ScNiGa2 in contact with CdTe(110) | ML-r2SCAN meta-GGA | specific interfacial energy 0.49 J/m^2
cubic Ag(100)/orthorhombic GeAsSe(001) interface | ML-r2SCAN+rVV10 with HSE06 band edges (remark: this method failed a lab check) | electron Schottky barrier 0.63 eV
In0.75Ga0.25As0.8125Sb0.1875/InAs heterojunction, coherently strained to (001)-oriented InP | ML-HSE06+SOC (remark: this method failed a lab check) | hole barrier from In0.75Ga0.25As0.8125Sb0.1875 into InAs 0.19 eV
NaCuHfS3 in Cmcm, (021) surface | ML-r2SCAN meta-GGA | ΔE_O* (r2SCAN) 1.08 eV
CdP4Si2Zn in Pc | ML-r2SCAN+rVV10 (remark: without LO-TO splitting) | highest Γ-point phonon frequency 496 cm^-1
In0.75Al0.25As0.5P0.5/In0.1875Al0.5625Ga0.25As0.375Sb0.625 heterojunction, coherently strained to (001)-oriented InP | ML-HSE06+SOC (remark: this method failed a lab check) | hole barrier from In0.75Al0.25As0.5P0.5 into In0.1875Al0.5625Ga0.25As0.375Sb0.625 -0.70 eV
monoclinic MgWO4(110)/orthorhombic SrZrO3(101) junction | ML-r2SCAN+rVV10 with HSE06 band edges | hole barrier from MgWO4 into SrZrO3 -0.93 eV
LiNb13O33 in C2/m | ML-DD-RSH-CAM with spin-orbit coupling | predicted E_gap 4.32 eV